A machine-learned model estimated all of the following values to approximate the stated functional; they are not calculations or measurements. Some random noise has been added.

Here the film-substrate work of separation (including relaxation, with the impurity remaining on the surface where it is more stable) for tugarinovite-type MoO2(100) covered first with B at 0.13 monolayer coverage and then with Cu(111) (remark: this method has passed no lab check, and failed one on pairs that react) is given by ML-r2SCAN+rVV10 as 1.6 J/m2.
As for rutile-type SnO2(110) covered first with Cr impurities at 1.6e14 cm⁻² and then with Pt(111) (remark: not checked against measurements), the work of separation (relaxed, with the impurity staying on whichever surface gives the lower energy) with ML-r2SCAN comes out at 1.2 J/m².
Checked the ML-r2SCAN+rVV10 relaxed film-substrate work of separation for Rh(111)/Li2CO3(001) (zabuyelite structure) with Cl at a dose of 9.7e14 cm^-2 between film and substrate (remark: this method failed a lab check: a work of adhesion's change between two substrates) and got 0.3 J/m2.
Note that the ML-r2SCAN+rVV10 separation energy per unit area (after relaxation, impurity kept on the side that minimizes the energy) for a film of V(110) on rutile-type TiO2(100) with 11.1 atoms/nm² of Si at the interface (remark: this method failed a lab check: a work of adhesion's change between two substrates) is 1.1 J/m².
For the relaxed work of separation (cost per unit area of detaching the film, with the impurity on the more favourable face) for an interface holding C at 1/2 monolayer coverage between Rh(001) and fluorite-type ThO2(111) (remark: this method failed a lab check: a work of adhesion's change between two substrates), the ML-r2SCAN+rVV10 value is 1.1 J/m².
[ML-r2SCAN+rVV10] The relaxed interfacial work of separation for a film of Sn(100) on B-ended aluminium diboride-type ScB2(11-21) with O at a dose of 3.8e14 cm^-2 at the interface (remark: this method has passed no lab check, and failed one on pairs that react) is 1.6 J/m².
Result for rock salt-type HfN(001) covered first with S at an areal density of 7.1 nm^-2 and then with Sn(100) (remark: this method has passed no lab check, and failed one on pairs that react), ML-r2SCAN+rVV10 level, work of separation: about 0.8 J/m2.
Within ML-r2SCAN+rVV10, the relaxed adhesion energy (work per area to split the interface, minimized over which surface keeps the impurity) for Cu(111) on B-ended NbB2(0001) (aluminium diboride structure) with H impurities at 1.1e15 cm⁻² trapped beneath the film (remark: this method has passed no lab check, and failed one on pairs that react) comes to about 1.3 J/m².
This section concerns the Cr(110)/α-cristobalite-type SiO2(101) interface with Cl at 1/3 monolayer coverage (remark: not checked against measurements), whose relaxed work of separation (cost per unit area of detaching the film, with the impurity on the more favourable face) in ML-r2SCAN is 0.24 J/m2.
Checked the ML-r2SCAN impurity-modified work of separation for NiAl(110) in contact with anti-CdI2-type Ta2C(01-12) across an interface containing Mn at an areal density of 8.8 nm^-2 (remark: not checked against measurements) and got 3.2 J/m2.
The predicted work of separation after relaxation for an interface holding O at a dose of 1.1e15 cm^-2 between Pd(001) and RuO2(100) (rutile structure) (remark: not checked against measurements), using ML-r2SCAN, is about 1.3 J/m².
As for the Ni(111)-on-TaN(001) (rock salt structure) interface carrying S at 3.1 atoms per nm² (remark: not checked against measurements), the work of separation (relaxed separated slabs minus the joined interface, per unit area, with the impurity on its preferred side) with ML-r2SCAN comes out at 2.1 J/m².
The ML-r2SCAN number for the work of separation (relaxed separated slabs minus the joined interface, per unit area, with the impurity on its preferred side) of RuAl(110) in contact with ζ-Fe2N-type Mo2C(111) across an interface containing C at a coverage of 0.71 ML (remark: not checked against measurements) is about 3.2 J/m².
Method: ML-r2SCAN; property: relaxed separation energy per unit area; structure: Ru(0001) on Fe2P-type Pd2Si(11-21) with 1/2 ML of O trapped beneath the film (remark: not checked against measurements); value: 1.5 J/m².
ML-r2SCAN relaxed separation work (lower of the values for leaving the impurity on the film or on the substrate) for W(110) on α-cristobalite-type SiO2(101) with H at a dose of 1.3e15 cm^-2 between them (remark: not checked against measurements): 0.1 J/m2.
Applied to Nb(110) on SrO-ended SrTiO3(001) (cubic perovskite structure) with O at an areal density of 7.9 nm^-2 between them (remark: this method failed a lab check: a work of adhesion's change between two substrates), ML-r2SCAN+rVV10 gives the relaxed work of adhesion as 1.1 J/m2.
The ML-r2SCAN functional places the work of separation (relaxed, with the impurity staying on whichever surface gives the lower energy) for the Pt3Sn(111)-on-PbO(001) (litharge structure) interface carrying an amount of H equivalent to 0.67 ML (remark: not checked against measurements) at 0.17 J/m2.
The entry for Cu(001) on V2O5(001) (shcherbinaite structure) with 9.0e14 N atoms per square centimetre between them (remark: this method failed a lab check: a work of adhesion's change between two substrates) records the ML-r2SCAN+rVV10 work of separation after relaxation as about 0.3 J/m2.
